Machine-learning estimates, not calculations

[estimated HSE06] monoclinic HfO2 (P21/c), Si on Hf's site next to interstitial Be: pairing energy for Si_Hf⁰ + Beᵢ²⁺ -> (Si_Hf–Beᵢ)²⁺ (positive = bound) = 1.22 eV